Approximate values: calculated results with some random noise added.

Approximate r²SCAN | osmium in molybdenum at 400 K | segregation energy at the most favorable site | -1.40 eV
If you need the segregation energy at the most favorable site for antimony in silver at 600 K, approximate r²SCAN gives -0.4 eV.
For the segregation energy at the most favorable site of iodine in copper at 800 K, approximate r²SCAN yields about -1.64 eV.
The approximate r²SCAN number for the segregation energy at the most favorable site of W in hcp Co at 400 K is -0.06 eV.
In the case of platinum in palladium at 500 K, the segregation energy at the most favorable site from approximate r²SCAN is about 0.17 eV.
